Machine-learning estimates for known or invented materials (not first-principles results).

We ran ML-r2SCAN+rVV10 on rhombohedral K4PbI6 (R-3c, rhombohedral) and found that its hole mass is 2.92 m0. When trigonal Ti4Sn2BN (P-3m1, trigonal) is calculated with ML-DFT (r2SCAN) (remark: without LO-TO splitting), the highest optical phonon frequency at Γ is 620 cm-1. When (TiO2)0.511(HfO2)0.304(Al2O3)0.087(SrO)0.098 glass is calculated with ML-r2SCAN with HSE06's shift (remark: a learned potential made the glass; this method failed a lab check), the estimated optical gap E_opt from Tauc extrapolation is 4.29 eV. We ran an ML model of a dielectric-dependent hybrid + spin-orbit coupling on the KTa0.5Sb0.5O3/BaSnO3 interface, (001) orientation, at the in-plane lattice constant of LaScO3 (remark: this method failed a lab check) and found that its CBM of BaSnO3 relative to KTa0.5Sb0.5O3 is -1.30 eV.